Estimates for ideal, clean interfaces

We ran ML-predicted r2SCAN+rVV10 on monoclinic Ga4GeO8 (20-1) grown on cubic GaSb (111)A and found that its work of separation is 0.91 J/m².

We ran ML-predicted r2SCAN+rVV10 on monoclinic CaGa4O7 (100) grown on tetragonal ZnF2 (101) and found that its work of separation is 1.5 J/m².

When Cmcm BaZnOS(001) on P63mc ZnS(0001)A is calculated with ML-predicted r2SCAN+rVV10, the work of separation is 0.75 J/m².

When body-centered cubic Mo (100) grown on fcc Cu (110) is calculated with ML-predicted r2SCAN+rVV10, the work of separation is 3.93 J/m².

When Pm-3m PrCd(100) on I4/mcm CuAl2(211) is calculated with ML-predicted r2SCAN+rVV10, the work of separation is 2.45 J/m².

We ran ML-predicted r2SCAN+rVV10 on trigonal IrGe4 (10-11) grown on rutile-type IrO2 (110) and found that its work of separation is 2.18 J/m².

When NaCl-type InTe (100) grown on α-Tl (10-10) is calculated with ML-predicted r2SCAN+rVV10, the work of separation is 0.7 J/m².

When orthorhombic Ni2Si (100) grown on β-Li3Sb (100) is calculated with ML-predicted r2SCAN+rVV10 (remark: this method failed a lab check: work of separation), the work of separation is 2.01 J/m².

When cubic TiW (110) [bcc (110)] grown on tetragonal CuInSe2 (101) is calculated with ML-predicted r2SCAN+rVV10 (remark: this method failed a lab check: work of separation), the work of separation is 2.66 J/m².

We ran ML-predicted r2SCAN+rVV10 on body-centered cubic Nb (111) grown on ε-ZnO2H2 (010) (remark: this method failed a lab check: work of separation) and found that its work of separation is 2.55 J/m².

When rutile-type RuO2 (101) grown on rhombohedral LaAlO3 (10-11) is calculated with ML-predicted r2SCAN+rVV10 (remark: this method failed a lab check: work of separation), the work of separation is 1.44 J/m².

When cubic Ta3Al2C (100) grown on face-centered cubic Pt (110) is calculated with ML-predicted r2SCAN+rVV10, the work of separation is 5.96 J/m².